Learned estimates of DFT results for known or invented materials

[ML-DFT (r2SCAN)] LaPtRhSn5 in Pmc21: Young's modulus = 102 GPa